- amorphous Cu78Hf22: ML-DFT-r2SCAN (remark: a learned potential made the glass; the modulus is about 15% above a fully relaxed glass's) Young's modulus of elasticity 97 GPa
- amorphous Al64Hf14Ti11Mg11 oxide: ML-r2SCAN+rVV10 (remark: a learned potential made the glass) Young's modulus of elasticity 149 GPa
- non-crystalline AlSiMgBON (26.5 at.% Al, 6 at.% Si, 6 at.% Mg, 4.3 at.% B, 43.5 at.% O and 13.7 at.% N): ML-r2SCAN+rVV10 (remark: a learned potential made the glass) Young's modulus of elasticity 148 GPa
- non-crystalline Ta-Si-N (36 at.% Si and 8 at.% N, balance Ta, density 3.260 g/cm³): ML-r2SCAN+rVV10 (remark: a learned potential made the glass) Young's modulus of elasticity 330 GPa